Estimates, from a fitted model

For each compound: ML-estimated ionisation energy [electron-volts]; ML-estimated heat of formation [eV/atom]
ZrS1.45Se0.55 | 6.67 -1.70
BiAg3Te3 | 4.97 -0.14
H5PbC2SIO6 | 6.98 -0.98
Sn3As4 | 5.13 -0.10
ZrTe0.75S1.25 | 5.90 -1.50
Sm2Se3SCl10 | 7.08 -1.42
TlAlS2 | 6.13 -1.02
Na4ZnAs2 | 3.78 -0.51
GeH5PbN2F3 | 6.92 -1.04
Rb2SrSb | 2.40 -0.60
LaH5C2F4 | 8.36 -1.69
P12O | 5.60 -0.16
Rb2AgAs | 2.81 -0.41
AgCdP | 5.03 -0.11
Li2CsSb | 2.77 -0.64
MnBaOF | 3.64 -2.83